the Pd(001)/HfC(001) interface was studied in ML-r2SCAN+rVV10 (remark: this method failed a lab check), where its contact angle equals 56 degrees.